NiMn2In (R-3c) was studied in ML-DFT-r2SCAN, where its shear modulus equals 43.6 GPa.
Be3W2Si (Cmcm) was studied in ML-DFT-r2SCAN, where its shear modulus equals 179 GPa.
Within ML-DFT-r2SCAN, Ba4Mg3CdS8 (P21/c) is found to have a shear modulus of 23.3 GPa.
Within ML-DFT-r2SCAN, Li2MgHf3 (P4/mmm) is found to have a shear modulus of 33.1 GPa.
Within ML-DFT-r2SCAN, AuMgSr (Pnma) is found to have a shear modulus of 18.6 GPa.
InZn13AsS13 (P-1) was studied in ML-DFT-r2SCAN, where its shear modulus equals 33.5 GPa.
Rh2Ga4Th3 (C2/m) was studied in ML-DFT-r2SCAN, where its shear modulus equals 47.5 GPa.
Within ML-DFT-r2SCAN, RhNiCuGaZr2 (Pnma) is found to have a shear modulus of 57 GPa.
Bi4Ag3MgLa2 (P-4m2) was studied in ML-r²SCAN+rVV10, where its shear modulus equals 16.8 GPa.
Within ML-DFT-r2SCAN, ReSr2AgO6 (Fm-3m) is found to have a shear modulus of 26.4 GPa.
InNi2Sc2 (Cmmm) was studied in ML-DFT-PBEsol, where its shear modulus equals 45.0 GPa.
VRb3O3S (P21/m) was studied in ML-DFT-r2SCAN, where its shear modulus equals 10.8 GPa.
Within ML-r²SCAN+U, MnCoNa2F6 (Pc) is found to have a shear modulus of 26.3 GPa.
CuBiTl2F8 (P-1) was studied in ML-DFT-r2SCAN, where its shear modulus equals 12.9 GPa.
CaBi2O6Te (R3) was studied in ML-DFT-r2SCAN, where its shear modulus equals 16.4 GPa.
Within ML-r²SCAN+rVV10, Nb2PtO6F2 (P-3) is found to have a shear modulus of 37.3 GPa.
Within ML-DFT-r2SCAN, K2ScCrS4 (P2/m) is found to have a shear modulus of 36.2 GPa.
HfMgGd2O6 (P21/c) was studied in ML-DFT-r2SCAN, where its shear modulus equals 86 GPa.
Within ML-DFT-PBEsol, V7Hf2Ta2Ge (Cmmm) is found to have a shear modulus of 47.3 GPa.
Mn3Pt4Zn (Pmmm) was studied in ML-DFT-r2SCAN, where its shear modulus equals 86 GPa.
Co3AlGe2B12 (R3) was studied in ML-DFT-r2SCAN, where its shear modulus equals 117 GPa.
Within ML-DFT-r2SCAN, AlCoPr (P-62m) is found to have a shear modulus of 35.4 GPa.
Within ML-DFT-r2SCAN, Ca5Al8InPd4Au5 (Pm) is found to have a shear modulus of 31.9 GPa.
Within ML-DFT-r2SCAN, Y11Ge6CSe2 (P63mc) is found to have a shear modulus of 49.0 GPa.